Values estimated by a neural network for materials that may not exist (not calculations).

With ML-r²SCAN, we obtain for La2PtSi2 [C2/m] an estimated E_gap with SO coupling of 0.00 eV.

Calculations on TaFe6SiS18 [P63/mmc] with ML-HSE yield an estimated E_gap with SO coupling of 0.12 eV.

Calculations on YAl4 [Imma] with ML-r²SCAN yield an estimated E_gap with SO coupling of 0.00 eV.

With ML-HSE, we obtain for K2H7As3O9 [Fddd] an estimated E_gap with SO coupling of 6.39 eV.

With ML-r²SCAN, we obtain for HfZrMnRh [F-43m] an estimated E_gap with SO coupling of 0.00 eV.

With ML-r²SCAN, we obtain for ScRh4Sn6 [I-42m] an estimated E_gap with SO coupling of 0.00 eV.

With ML-HSE, we obtain for NiSnF4 [P-1] an estimated E_gap with SO coupling of 4.37 eV.

Calculations on Ca3Ga2As2O2 [R-3m] with ML-HSE yield an estimated E_gap with SO coupling of 1.60 eV.

Calculations on CdCl2 [Fm-3m] with ML-HSE yield an estimated E_gap with SO coupling of 4.60 eV.

With ML-r²SCAN, we obtain for BaU2O7 [I41/amd] an estimated E_gap with SO coupling of 2.04 eV.

With ML-r2SCAN+rVV10, we obtain for YSc2Te [Cmcm] an estimated E_gap with SO coupling of 0.00 eV.

Calculations on RbCrMo2O8 [P-3m1] with ML-r2SCAN+U yield an estimated E_gap with SO coupling of 3.03 eV.

With ML-HSE, we obtain for Sr2H2ClBr [P4mm] an estimated E_gap with SO coupling of 4.96 eV.

With ML-HSE, we obtain for Ba2OTe [Cmcm] an estimated E_gap with SO coupling of 2.36 eV.

With ML-HSE, we obtain for SrNb2O4 [P2] an estimated E_gap with SO coupling of 1.79 eV.

With ML-r²SCAN, we obtain for K2Sn(OH)6 [R-3] an estimated E_gap with SO coupling of 4.53 eV.

With ML-HSE, we obtain for CsTiMo3O6S2 [P-6m2] an estimated E_gap with SO coupling of 1.06 eV.

With ML-HSE, we obtain for BaAu2S4 [P42/mnm] an estimated E_gap with SO coupling of 1.77 eV.

Calculations on Ru3Mo [Cmmm] with ML-r²SCAN yield an estimated E_gap with SO coupling of 0.00 eV.

Calculations on Au5SiSb [P4/mmm] with ML-HSE yield an estimated E_gap with SO coupling of 0.00 eV.

With ML-HSE, we obtain for Zr7PCl12 [R-3] an estimated E_gap with SO coupling of 0.39 eV.

With ML-r²SCAN, we obtain for BaIr2ZnAl [I-4m2] an estimated E_gap with SO coupling of 0.00 eV.

With ML-r²SCAN, we obtain for Ca3Pt8Si [I-4] an estimated E_gap with SO coupling of 0.00 eV.

With ML-r²SCAN, we obtain for Li2Zr2CoIrGe2 [P-4m2] an estimated E_gap with SO coupling of 1.35 eV.